the lead(001)–molybdenum disilicide-structured tungsten disilicide (001) interface was studied in ML-r2SCAN+rVV10 (remark: this method failed a lab check), where its work of separation equals 1.39 J/m².
the rhenium(0001)–WC-terminated ζ-Fe2N-structured ditungsten carbide (110) interface was studied in ML-r2SCAN+rVV10 (remark: this method failed a lab check), where its work of separation equals 5.07 J/m².
Cu3Au(111) on HfO2(−111) (baddeleyite structure) was studied in ML-r2SCAN+rVV10 (remark: this method failed a lab check), where its work of separation equals 0.94 J/m².
the titanium aluminide (101)–wolframite-structured zinc tungstate (010) interface was studied in ML-r2SCAN+rVV10 (remark: this method failed a lab check), where its work of separation equals 1.75 J/m².
Within ML-r2SCAN+rVV10, the rhenium(0001)–lithiophosphate-structured lithium phosphate (010) interface (remark: this method failed a lab check) is found to have a work of separation of 0.74 J/m².
Within ML-r2SCAN+rVV10, the nickel(111)–gallium oxide (11−20) (corundum type) interface (remark: this method failed a lab check) is found to have a work of separation of 1.74 J/m².
Within ML-r2SCAN+rVV10, Cu(111) on ZrO2(001) (baddeleyite structure) (remark: this method failed a lab check) is found to have a work of separation of 1.07 J/m².
Ru(0001) on IrO2(110) (rutile structure) was studied in ML-r2SCAN+rVV10 (remark: this method failed a lab check), where its work of separation equals 2.96 J/m².
the tungsten(110)–anti-CdI2-structured tantalum hemicarbide (01−11) interface was studied in ML-r2SCAN+rVV10 (remark: this method failed a lab check), where its work of separation equals 4.85 J/m².
the titanium aluminide (101)–ilmenite-structured zinc metatitanate (10−14) interface was studied in ML-r2SCAN+rVV10 (remark: this method failed a lab check), where its work of separation equals 2.11 J/m².
the copper(111)–titanium dioxide (001) (brookite type) interface was studied in ML-r2SCAN+rVV10 (remark: this method failed a lab check), where its work of separation equals 0.97 J/m².
the tin(100)–Ta-terminated ε-Fe2N-structured ditantalum nitride (10−11) interface was studied in ML-r2SCAN+rVV10 (remark: this method failed a lab check), where its work of separation equals 3.28 J/m².
Within ML-r2SCAN+rVV10, Rh(001) on WB(112) (α-MoB structure) (remark: this method failed a lab check) is found to have a work of separation of 5.11 J/m².
the CuAu(101)–Ti-terminated 211 MAX-structured Ti2AlC(0001) interface was studied in ML-r2SCAN+rVV10 (remark: this method failed a lab check), where its work of separation equals 4.24 J/m².
Within ML-r2SCAN+rVV10, the iron(110)–rock salt-structured vanadium nitride (001) interface (remark: this method failed a lab check) is found to have a work of separation of 2.75 J/m².
Within ML-r2SCAN+rVV10, the gallium(010)–O-terminated delafossite-structured PtCoO2(0001) interface (remark: this method failed a lab check) is found to have a work of separation of 2.81 J/m².